These calculated values have been blurred a little, so none is exact

* hafnium(IV) oxide (HfO₂) (Pca2₁), pair made of a N atom occupying an O lattice site and a F atom occupying an O lattice site: approximate DFT-HSE06 (remark: the host may rearrange around F_O–N_O(+6); F_O–N_O(+6) may not be converged; F_O–N_O(+5) may not be converged) trap level Et − Ev (+5/+6) 0.51 eV